Predictions of a model fitted to DFT for known or invented materials

- Y3Ge3Si2 [#189]: ML-r²SCAN electrical resistivity at 300 K 42.7 μΩ-cm
- Sc12NbC7 [#148]: ML-r²SCAN electrical resistivity at 300 K 62 μΩ-cm
- Ni2HfSb [#217]: ML-PBEsol with spin–orbit coupling electrical resistivity at 300 K 72 μΩ-cm
- CaIn4Cu3Sb8Pd8 [#186]: ML-r²SCAN electrical resistivity at 300 K 53 μΩ-cm
- NdCoIn5 [#123]: ML-r²SCAN electrical resistivity at 300 K 14.0 μΩ-cm
- La12AlSi5 [#38]: ML-PBEsol with spin–orbit coupling electrical resistivity at 300 K 288 μΩ-cm
- BaY3Zr4Sc3S11 [#164]: ML-PBEsol electrical resistivity at 300 K 50 μΩ-cm
- D022 CrNi3: ML-PBEsol electrical resistivity at 300 K 21.7 μΩ-cm
- P6Sn5Bi [#157]: ML-r²SCAN electrical resistivity at 300 K 41.7 μΩ-cm
- Ta3Fe [#139]: ML-PBEsol with spin–orbit coupling electrical resistivity at 300 K 23.6 μΩ-cm
- TlV2Cl8 [#225]: ML-PBEsol electrical resistivity at 300 K 147 μΩ-cm
- Fe5Ni4Pt5 [R3]: ML-r²SCAN electrical resistivity at 300 K 10.4 μΩ-cm